Estimated by a model fitted to DFT

HfSiO4, interstitially diffusing Mn in charge state +4, zircon-type by surrogate r2SCAN -> migration barrier 0.84 eV
Sc2O3 in Ia-3, B hopping via vacancies, bixbyite, on Sc's site, paired with a vacancy of Sc, charge -3 by estimated HSE06 -> migration energy 1.96 eV
Y2O3, Li_Y–V_Y pair in the -5 charge state, bixbyite by ML-predicted r2SCAN -> migration barrier 1.89 eV
3C-SiC, Cd_C-V_C pair carrying total charge -2 by ML-predicted r2SCAN -> diffusion barrier 5.11 eV
ZnTe, Mg on interstitial sites with charge +2, zinc-blende by ML-predicted HSE06 -> migration barrier 0.66 eV
GeO2 in P42/mnm, Co(i)^+3, rutile by ML-estimated r2SCAN -> migration enthalpy 2.13 eV
MgO, Fe interstitial, q = +1, rock-salt by surrogate r2SCAN -> migration barrier 0.23 eV
ZrO2 in P42/nmc, interstitial Ti diffusion, tetragonal, charge 0 by ML-estimated r2SCAN -> kinetic barrier to long-range diffusion 2.13 eV
GaP in F-43m, vanadium migration by the interstitial mechanism, zinc-blende, charge +1 by ML-hybrid DFT (HSE06) -> migration barrier 1.01 eV
wurtzite BeO, Ge on interstitial sites in charge state 0 by estimated r2SCAN -> kinetic barrier to long-range diffusion 1.04 eV
ZnSe, Sn atom at an interstitial site in charge state +4, zinc-blende by estimated r2SCAN -> diffusion barrier 1.72 eV
CdTe in F-43m, La_Cd–V_Cd complex in the -1 charge state, zinc-blende by ML-estimated r2SCAN -> migration barrier 1.46 eV